Formula & Functional & Spacing [Å] \\
\hline
Ca(001) deposited on scheelite-structured CaMoO4(001) & ML-r²SCAN+rVV10 & 1.37 \\
Mg(0001) deposited on spinel-structured MgAl2O4(001) & ML-r²SCAN+rVV10 & 2.47 \\
Zr(0001) deposited on orthorhombic perovskite-structured CaTiO3(001) & ML-r²SCAN+rVV10 & 1.21 \\
Cr(110) deposited on FeSi-structured CoSi(110) & ML-r²SCAN+rVV10 & 1.75 \\
Zn(0001) on Al2O3(01−12) (corundum structure) & ML-r²SCAN+rVV10 & 2.41 \\
Rh(001) deposited on berlinite-structured GaPO4(01−12) & ML-r²SCAN+rVV10 & 1.74 \\
CuAu(101) deposited on Al-ended γ-LiAlO2-structured LiAlO2(101) & ML-r²SCAN+rVV10 & 1.74 \\
Ir(111) on TiO2-ended SrTiO3(001) (cubic perovskite structure) & ML-r²SCAN+rVV10 & 2.16 \\